ML-HSE06 + SOC predicts that an AlP/GaAs0.625P0.375 heterostructure on InP(001) (remark: this method failed a lab check) has a valence-band edge of AlP above that of GaAs0.625P0.375 of -0.73 eV.